Surrogate-model predictions for materials that may not exist:

[ML-DFT-r2SCAN] orthorhombic B3Co3Fe in Pnma, #62, (001) slab: surface energy per unit area = 2.66 J m-2
[ML-DFT-r2SCAN] rhombohedral GaN12V11 in R32, #155, (10-10) slab: surface energy per unit area = 2.64 J m-2
[ML-DFT-r2SCAN] monoclinic MoN2 in P21/c, #14, (001) slab: surface energy per unit area = 2.24 J m-2
[ML-DFT-r2SCAN] triclinic Ba2N3W in P-1, #2, (111) slab: surface energy per unit area = 0.62 J m-2
[ML-DFT-r2SCAN] cubic BaMgO6SrTe in F-43m, #216, (100) slab: surface energy per unit area = 1.28 J m-2
[ML-r²SCAN+rVV10] cubic AlBr3Y3 in Pm-3m, #221, (110) slab: surface energy per unit area = 0.70 J m-2
[ML-DFT-r2SCAN] cubic Ba2NbZn in F-43m, #216, (110) slab: surface energy per unit area = 0.39 J m-2
[ML-DFT-r2SCAN] LiBeBO3 in P-1, (010) surface: surface energy per unit area = 0.58 J m-2
[ML-DFT-r2SCAN] trigonal Al8Hf3Mo in P3m1, #156, (10-13) slab: surface energy per unit area = 1.72 J m-2
[ML-DFT-r2SCAN] tetragonal BaCo2La2O8Ti in P4/mmm, #123, (112) slab: surface energy per unit area = 1.10 J m-2
[ML-r²SCAN+rVV10] orthorhombic K2Te3Th in Fddd, #70, (101) slab: surface energy per unit area = 0.38 J m-2
[ML-DFT-r2SCAN] orthorhombic IrNb14Pd in Cmmm, #65, (010) slab: surface energy per unit area = 2.33 J m-2
[ML-DFT-r2SCAN] trigonal C2Na2Ni in P-3m1, #164, (10-10) slab: surface energy per unit area = 0.33 J m-2
[ML-DFT-r2SCAN] hexagonal CInNbTi in P-6m2, #187, (10-12) slab: surface energy per unit area = 2.04 J m-2
[ML-DFT-PBEsol] trigonal V2CH in P3m1, #156, (11-20) slab: surface energy per unit area = 2.85 J m-2
[ML-DFT-r2SCAN] CdGeAs2 in I-42d, (321) surface: surface energy per unit area = 0.64 J m-2
[ML-DFT-r2SCAN] RuAu3P3 in P21/m, (10-1) surface: surface energy per unit area = 0.70 J m-2
[ML-DFT-r2SCAN] hexagonal LaNi5 in P6/mmm, #191, (11-21) slab: surface energy per unit area = 1.83 J m-2
[ML-DFT-r2SCAN] orthorhombic AlO2PZn2 in Cmc21, #36, (310) slab: surface energy per unit area = 0.94 J m-2
[ML-DFT-r2SCAN] cubic DyNa2O6Re in Fm-3m, #225, (100) slab: surface energy per unit area = 0.92 J m-2
[ML-r²SCAN+rVV10] LiGdNiSn in F-43m, (110) surface: surface energy per unit area = 1.32 J m-2
[ML-DFT-r2SCAN] orthorhombic Co3Fe2Y15Zn in Amm2, #38, (100) slab: surface energy per unit area = 1.00 J m-2
[ML-DFT-r2SCAN] tetragonal GeY3 in P42/n, #86, (210) slab: surface energy per unit area = 1.18 J m-2
[ML-DFT-r2SCAN] orthorhombic MoN2Ti in Pnma, #62, (100) slab: surface energy per unit area = 2.21 J m-2